Machine-learning estimates, not calculations

| crystal | functional | remark | work of separation W_sep [J m-2] |
|---|---|---|---|
| MgS(100) (Fm-3m) covered by CrB(010) (Cmcm) | surrogate r2SCAN+rVV10 | this method failed a lab check: work of separation | 1.44 |
| ThSe(100) (Fm-3m) covered by V8N(100) (P4_2/mnm) | surrogate r2SCAN+rVV10 | - | 2.55 |